Predictions of a model fitted to DFT for possibly hypothetical materials

a-Bi₂₇.₂Lu₁₂.₈O₆₀ / ML-r2SCAN with HSE06's shift (remark: a learned potential made the glass; this method failed a lab check) / estimated Tauc bandgap Eg: 3.16 eV
amorphous Hf56Ti18Ni16Zr10 oxide / ML-r2SCAN with HSE06's shift (remark: a learned potential made the glass; this method failed a lab check) / estimated Tauc bandgap Eg: 4.28 eV
a-Hf₁₉.₆Ta₉.₇Bi₂.₉O₆₇.₈ / ML-r2SCAN with HSE06's shift (remark: a learned potential made the glass; this method failed a lab check) / estimated Tauc bandgap Eg: 4.64 eV
amorphous Mg77Si19Cu4 oxide / ML-r2SCAN with HSE06's shift (remark: a learned potential made the glass; this method failed a lab check) / estimated Tauc bandgap Eg: 4.52 eV
a-Si₂₆.₈Al₆.₇B₃.₇O₅₀.₃N₁₂.₆ / ML-r2SCAN with HSE06's shift (remark: a learned potential made the glass; this method failed a lab check) / estimated Tauc bandgap Eg: 5.90 eV
amorphous Zr42Hf31Al17Si10 oxynitride with 79% N / ML-r2SCAN with HSE06's shift (remark: a learned potential made the glass; this method failed a lab check) / estimated Tauc bandgap Eg: 2.97 eV
amorphous Hf54La28Zr18 oxide / ML-r2SCAN with HSE06's shift (remark: a learned potential made the glass; this method failed a lab check) / estimated Tauc bandgap Eg: 5.36 eV
a-GeSbTeSe (atomic ratio Ge:Sb:Te:Se = 24:14:53:9) / ML-r2SCAN with HSE06's shift (remark: a learned potential made the glass; this method failed a lab check) / estimated Tauc bandgap Eg: 0.59 eV